Predictions of a model fitted to DFT for known or invented materials:

Calculations on Ca3CdZn2Te6 (space group Cm) with ML-HSE06 yield an estimated Eg^SOC of 2.02 eV.
Calculations on K2RuCl4F2 (space group #12) with ML-r2SCAN+U yield a me* along c of 18.8 m_e.
With ML-r2SCAN+rVV10 and r2SCAN, we obtain for MgZnSi3Se9S2 (space group #9) a stabilisation energy of the electron polaron of 36 meV.
Calculations on Sc4AsSn2S (space group #122) with ML-r²SCAN yield a small-sphere absorption in water over the 700–1350 nm range of 6.91 μm²/μm³.
With ML-r²SCAN, we obtain for ordered Ti2In0.5Al0.5 (space group #12) an estimated Eg^SOC of 0.00 eV.
With ML-r²SCAN, we obtain for Y21ZnBi7P3 (space group #6) a C33 of 106 GPa.
Calculations on SrRhGa2Ge (space group #123) with ML-r²SCAN yield an ε″ (interband, 1 eV) of 20.2.
With ML-r²SCAN, we obtain for Mg14In14Co3Ni25 (space group #35) a D(EF) of 0.456 per eV per atom.
Calculations on Mn3Fe5Ru (space group #11) with ML-r²SCAN yield an ε″ (interband, 1.5 eV) of 31.4.
Calculations on Ba10Tb16SiIr19Rh28 (space group I4/mmm) with ML-r²SCAN yield a cell volume per atom of 20.6 Å^3/atom.
Calculations on TiCoGe (space group #194) with ML-r²SCAN yield a C44 of 58.8 GPa.
Calculations on ordered CrSb0.5P0.5 (space group #59) with ML-r²SCAN yield an elastic anisotropy index Aᵁ of 0.45.